Surrogate-model predictions

surrogate r2SCAN+rVV10 gives a film of AlB2-type yttrium disilicide (11-20) on tetragonal molybdenum dioxide (100) a work per unit area to separate the interface into two free surfaces of 1.1 J m-2.